Machine-learning estimates, not calculations

[ML-r2SCAN+rVV10] Pm-3m CsPbCl3(100) on P-3m1 Pr2O2Se(01-11): ideal work of separation (W_sep) = 0.54 J/m2
[ML-r2SCAN+rVV10] hexagonal Mg (10-10) with a cubic TiW (110) [bcc (110)] overlayer: ideal work of separation (W_sep) = 2.33 J/m2
[ML-r2SCAN+rVV10] Fm-3m RbH(100) on I-4 ZnIn2Se4(100): ideal work of separation (W_sep) = 0.23 J/m2
[ML-r2SCAN+rVV10] α-Th (100) with an orthorhombic Hf₃AlN (021) overlayer: ideal work of separation (W_sep) = 2.98 J/m2
[ML-r2SCAN+rVV10] Pt₃Sn (111) coating on WO₃ (001) (remark: this method failed a lab check: a work of adhesion's change between two substrates): separation work = 0.67 J/m2
[ML-r2SCAN+rVV10] tetragonal InGaAs₂ (100) [zincblende (110)] with a hexagonal WSe₂ (0001) overlayer: ideal work of separation (W_sep) = 0.3 J/m2
[ML-r2SCAN+rVV10] Pm-3m LaCd(100) on Fdd2 Y3Ge5(001): ideal work of separation (W_sep) = 2.4 J/m2
[ML-r2SCAN+rVV10] trigonal SiO₂ (10-11) with a half-Heusler YPtSb (110) overlayer: ideal work of separation (W_sep) = 2.39 J/m2
[ML-r2SCAN+rVV10] Fd-3m MgCu2(110) on P63/mmc Os(0001): ideal work of separation (W_sep) = 3.91 J/m2
[ML-r2SCAN+rVV10] Pm-3m TbHg(110) on P21/c Mg3P2O8(011) (remark: this method failed a lab check: work of separation): ideal work of separation (W_sep) = 1.06 J/m2
[ML-r2SCAN+rVV10] tetragonal Zr₂Ni (110) with a bcc Na (111) overlayer: ideal work of separation (W_sep) = 1.21 J/m2
[ML-r2SCAN+rVV10] RuAl (110) coating on ZnO (10−10) (remark: this method failed a lab check: a work of adhesion's change between two substrates): separation work = 1.92 J/m2
[ML-r2SCAN+rVV10] P4/mmm NbRu(110) on P63mc CdSe(10-10) (remark: this method failed a lab check: work of separation): ideal work of separation (W_sep) = 1.92 J/m2
[ML-r2SCAN+rVV10] rhombohedral Ni₃S₂ (10-11) with an orthorhombic PdGe (011) overlayer: ideal work of separation (W_sep) = 1.34 J/m2
[ML-r2SCAN+rVV10] rhombohedral CaPtF₆ (01-12) with a tetragonal MnF₂ (101) overlayer: ideal work of separation (W_sep) = 0.8 J/m2
[ML-r2SCAN+rVV10] tetragonal ZnGa₂Te₄ (100) with a tetragonal Zr₃Te (110) overlayer (remark: this method failed a lab check: work of separation): ideal work of separation (W_sep) = 2.51 J/m2
[ML-r2SCAN+rVV10] cubic LaCd (111) with an orthorhombic IrSi (101) overlayer: ideal work of separation (W_sep) = 2.76 J/m2
[ML-r2SCAN+rVV10] hexagonal Y₅Ge₃ (10-10) with a tetragonal CrO₂ (110) overlayer: ideal work of separation (W_sep) = 3.92 J/m2
[ML-r2SCAN+rVV10] fluorite-type NiSi₂ (111) with a pyrochlore Bi₂Ru₂O₇ (111) overlayer: ideal work of separation (W_sep) = 3.17 J/m2
[ML-r2SCAN+rVV10] Ba (110) coating on corundum-type Ga₂O₃ (11−20) (remark: this method failed a lab check: a work of adhesion's change between two substrates): separation work = 2.05 J/m2
[ML-r2SCAN+rVV10] P63/mmc Ti3AlC2(0001) on Fm-3m ZrB12(110): ideal work of separation (W_sep) = 5.5 J/m2
[ML-r2SCAN+rVV10] Cu (111) coating on Sr-terminated SrSnO₃ (010) (remark: this method failed a lab check: a work of adhesion's change between two substrates): separation work = 1.07 J/m2
[ML-r2SCAN+rVV10] orthorhombic GeS (100) with an orthorhombic Cu₂SnTe₃ (121) overlayer (remark: this method failed a lab check: work of separation): ideal work of separation (W_sep) = 0.35 J/m2
[ML-r2SCAN+rVV10] orthorhombic Ca₂Si (100) with a hexagonal Ru (0001) overlayer (remark: this method failed a lab check: work of separation): ideal work of separation (W_sep) = 2.17 J/m2